A fitted model's guesses for possibly hypothetical materials:

formula	space group	system	functional	result
La2Y6Sb13Ru2Au2	Amm2	-	ML-DFT-r2SCAN	modulus of rigidity 34.9 GPa
Li(NH3)I	P21/m	-	ML-DFT-r2SCAN	average linear thermal expansivity at room temperature 30.2 ppm/°C
monoclinic In2AlAsP2	C2, No. 5	-	ML-r2SCAN+rVV10	hole eff. mass 0.49 m0
Nb	Pm-3n	dilute Mn solute	ML-DFT-r2SCAN	solution enthalpy referenced to the pure solute element 0.07 eV
trigonal BiCrUO6	P-31c, No. 163	(10-10)-oriented surface	ML-r2SCAN+rVV10	VBM depth below vacuum 5.19 eV
MgS	P63/mmc	neutral Mg vacancy, Mg-rich	ML-r2SCAN+rVV10	E_form 5.89 eV
hexagonal La2Be2GeSi	P-6m2, No. 187	(10-12)-oriented surface	ML-DFT-r2SCAN	surface formation energy 1.25 J/m^2
hexagonal TmMnO3	P63cm, No. 185	-	ML-DFT-r2SCAN	bulk elastic modulus 180 GPa